ML estimates (not first-principles results).

We ran ML-r²SCAN+rVV10 on a two-layer ThSe2I2 slab (remark: this method failed a lab check) and found that its work of separation W_sep is 0.209 J/m^2.
We ran ML-r²SCAN+rVV10 on non-crystalline Si0.27Se0.57S0.16 (remark: a learned potential made the glass) and found that its modulus of elasticity is 11.6 GPa.
When H at an interstitial site (H_i) in thallium gallium telluride in I-42d (in the growth environment that most promotes this defect) is calculated with ML-r²SCAN+rVV10 with HSE06 band edges (remark: further charges may be stable), the energy of defect formation with the Fermi level at the gap centre is 1.56 eV.
We ran ML-DFT-PBEsol on the (103) surface of GdMn2Ge2 in I4/mmm and found that its surface energy γ is 1.37 J/m^2.